A fitted model's guesses for known or invented materials (not calculations):

compound, theory, unrelaxed work of separation [J/m²]
Ti3C2Cl2–ML WSi2N4 interface, ML-r2SCAN+rVV10, 0.30
TiN(110)–ML phosphorene interface, ML-r2SCAN+rVV10, 2.02
Ru(0001)–ML GaS interface, ML-r2SCAN+rVV10, 1.23
MoSi2(110)–ML SnSe2 interface, ML-r2SCAN+rVV10, 2.28
TiN(110)–ML MoSi2N4 interface, ML-r2SCAN+rVV10, 0.76
Cr(110)–ML arsenene interface, ML-r2SCAN+rVV10, 2.08
AuIn2(111)–ML MoSi2N4 interface, ML-r2SCAN+rVV10, 0.29
NbS2–ML ZrSe3 interface, ML-r2SCAN+rVV10, 0.33
Os(10-10)–ML antimonene interface, ML-r2SCAN+rVV10, 3.14
TiS2–ML ZrS2 interface, ML-r2SCAN+rVV10, 0.25
IrTe2–ML ZrNCl interface, ML-r2SCAN+rVV10, 0.22
PdBi2–ML PtS2 interface, ML-r2SCAN+rVV10, 0.44
Pd(100)–ML PbI2 interface, ML-r2SCAN+rVV10, 1.61
Ir(111)–ML α-In2Se3 (octahedral In down) interface, ML-r2SCAN+rVV10, 1.65
As(01-12)–ML MoSi2N4 interface, ML-r2SCAN+rVV10, 0.32
TiTe2–ML MoSe2 interface, ML-r2SCAN+rVV10, 0.28
TiN(100)–ML GaS interface, ML-r2SCAN+rVV10, 0.70
Pd(110)–ML phosphorene interface, ML-r2SCAN+rVV10, 3.29
Au(111)–ML SnSe interface, ML-r2SCAN+rVV10, 0.89
VN(100)–ML GaS interface, ML-r2SCAN+rVV10, 0.49
ZrSiSe–ML SnS interface, ML-r2SCAN+rVV10, 0.34
TiN(100)–ML GaSe interface, ML-r2SCAN+rVV10, 0.59
Ru(0001)–ML Bi2Te3 interface, ML-r2SCAN+rVV10, 1.90
Mg(0001)–ML WSSe (S side down) interface, ML-r2SCAN+rVV10, 0.53